formula & method & remark & separation work [J/m²] \\
\hline
bilayer of Zr$_2$AsNb$_2$ & ML-r²SCAN+rVV10 & this method failed a lab check & 0.42 \\
bilayer of CuC$_2$NH$_2$Br & ML-r²SCAN+rVV10 & this method failed a lab check & 0.27 \\